Compound	Space group	Case	Functional	Remark	Result
junction between Al0.3125Ga0.6875As0.875P0.125 and Sn, pseudomorphic on ZnSe(110)	-	-	ML-HSE06 with spin–orbit coupling	this method failed a lab check	CBO (Sn − Al0.3125Ga0.6875As0.875P0.125) -0.42 eV
Te2RuO6(20-1) surface	C2/m	from the bulk band edges	ML-DFT-HSE06	-	ionization potential 6.11 eV
LiAsF6	R-3	chlorine dopant on a fluorine site (ClF)	ML-DFT-HSE06	further charges may be stable	E(+/0) - E_VBM 2.12 eV
Nb4N5 in contact with H-terminated diamond (110)	-	-	ML-r2SCAN with HSE06 band edges	this method failed a lab check	Schottky barrier height for electrons 4.59 eV
Ba4Sr2Sb3F3	I41/amd	-	ML-DFT-r2SCAN	-	hole effective mass 0.46 mₑ
ScTa2In5Pt10Rh	P4/mmm	-	ML-DFT-r2SCAN	-	G-modulus 62 GPa
RbSrVS4	P21/m	sulfur-site vacancy (v_S)	ML-DD-RSH-CAM	further charges may be stable	acceptor ionization energy (0/-) 3.15 eV
Zr2Sc3In3N8	R3m	-	ML-DFT-r2SCAN	-	mean linear CTE at 300 K 7.7 ppm/°C